Machine-learning estimates, not calculations

AlN, Pd_int, q = +1, wurtzite by estimated r2SCAN => diffusion barrier 0.92 eV